These calculated values have been blurred a little, so none is exact.

The approximate DFT-r2SCAN value of the binding energy of the complex for N$_{O}^{••••}$ + Sc$_{Hf}$′ → (N$_{O}$–Sc$_{Hf}$)$^{•••}$ (isolated defects minus complex) for oxygen-site nitrogen next to hafnium-site scandium in monoclinic HfO$_{2}$ (remark: N_O–Sc_Hf(+3) has rearranged away from the named sites) is 1.7 eV.
The predicted binding energy of the complex for E$_{F}$ = E$_{v}$ + E$_{g}$/2 (isolated defects minus complex) for a substitutional selenium impurity next to the silicon self-interstitial in Si (remark: Se_Si–Si_i(0) has rearranged away from the named sites), using approximate DFT-HSE06, is about 2.84 eV.
With approximate DFT-r2SCAN, the binding energy of the complex for As$_{Ge}$′ + Si$_{Ge}^{×}$ → (As$_{Ge}$–Si$_{Ge}$)′ (isolated defects minus complex) for germanium-site arsenic next to germanium-site silicon in argutite (GeO$_{2}$) is 0.1 eV.
We report the approximate DFT-HSE06 binding energy of the complex for Cl$_{O}^{•}$ + N$_{O}^{×}$ → (Cl$_{O}$–N$_{O}$)$^{•}$ (isolated defects minus complex) for oxygen-site chlorine next to oxygen-site nitrogen in α-Al$_{2}$O$_{3}$ (R-3c) as 0.46 eV.
With the approximate DFT-HSE06 functional, the binding energy of the complex for Fermi level at the host's own trapped hole's level (isolated defects minus complex) for Al on Hf's site next to interstitial F in monoclinic HfO2 (P21/c) (remark: Al_Hf–F_i(0) can rearrange into a lower defect; Al_Hf–F_i can rearrange into a lower defect; the host may rearrange around Al_Hf(+1); F_i(+1) can rearrange into a lower defect; F_i can rearrange into a lower defect) works out to 1.45 eV.
Applied to calcium-site yttrium next to the fluorine self-interstitial in fluorite CaF$_{2}$, approximate DFT-r2SCAN gives the binding energy of the complex for Y$_{Ca}^{•}$ + F$_{i}^{×}$ → (Y$_{Ca}$–F$_{i}$)$^{•}$ (isolated defects minus complex) as about 0.09 eV.
The predicted binding energy of the complex for p-type limit, E$_{F}$ = E$_{v}$ (isolated defects minus complex) for silicon-site gallium next to silicon-site magnesium in 4H-SiC, using approximate DFT-HSE06, is about 0.04 eV.
Entry for Zr on Si's site next to Zr on Si's site in α-quartz SiO2 (P3221): approximate PBE0 binding energy of the complex for Zr$_{Si}^{×}$ + Zr$_{Si}^{×}$ → (Zr$_{Si}$–Zr$_{Si}$)$^{×}$ (isolated defects minus complex) = about -0.45 eV.
The approximate DFT-r2SCAN prediction for the binding energy of the complex for O$_{i}^{×}$ + O$_{i}^{×}$ → (O$_{i}$–O$_{i}$)$^{×}$ (isolated defects minus complex) of interstitial O next to interstitial O in HfO2 (Pca21) is 0.04 eV.
Turning to germanium-site silicon next to an oxygen monovacancy in rutile GeO$_{2}$ (P4$_{2}$/mnm), the approximate DFT-HSE06 binding energy of the complex for E$_{F}$ = E$_{v}$ + E$_{g}$/2 (isolated defects minus complex) amounts to 0.19 eV.
The binding energy of the complex for F$_{O}^{•}$ + V$_{Hf}$′′ → (F$_{O}$–V$_{Hf}$)′ (isolated defects minus complex) obtained with approximate DFT-HSE06 for oxygen-site fluorine next to a hafnium monovacancy in monoclinic HfO$_{2}$ (P2$_{1}$/c) (remark: the host may rearrange around F_O–v_Hf(-1); the host may rearrange around v_Hf(-2)) is 1.3 eV.
We report the approximate DFT-r2SCAN binding energy of the complex for Sb$_{Sn}^{•}$ + V$_{O}^{×}$ → (Sb$_{Sn}$–V$_{O}$)$^{•}$ (isolated defects minus complex) for tin-site antimony next to an oxygen monovacancy in rutile SnO$_{2}$ as about 0.4 eV.
